ML estimates for real and hypothetical materials:

crystal & space group & case & functional & remark & result \\
\hline
(010) AcSi2 surface & #65 & - & ML-RPBE & - & ΔE_ads(OH) at the RPBE level -0.95 eV \\
Al2Rb3P3 & #11 & - & ML-r2SCAN+rVV10 & - & hole eff. mass 1.59 m_e \\
Zn3Na2O4 & #15 & at 300 kelvin & ML-r2SCAN & - & phonon thermal conductivity of the isotopically pure crystal 3.3 W/mK \\
(311) Ni2Th surface & #227 & - & ML-r2SCAN & - & WF 3.22 eV \\
fcc Al & - & single silver impurity atom & ML-r2SCAN & - & solution energy E_sol (elemental solute reference) 0.21 eV \\
trigonal barium zincate (10-10)/orthorhombic yttrium orthoaluminate (100) interface, lattice match 2 & - & - & ML-r2SCAN+rVV10 with HSE06 band edges & - & band offset VBM(BaZnO2) − VBM(YAlO3) 0.97 eV \\
β-AlGa0.75In0.25O3–β-Al0.25In0.25Ga1.5O3 heterointerface, pseudomorphic on β-Al0.25Ga1.75O3(−201) & - & - & an ML model of a dielectric-dependent hybrid+SOC & this method failed a lab check & band offset VBM(β-AlIn0.25Ga0.75O3) − VBM(β-Al0.25In0.25Ga1.5O3) -0.18 eV \\
Cu6CdZnSc2Se8 & #215 & - & ML-QSGW & - & predicted VBM–CBM gap 2.49 eV \\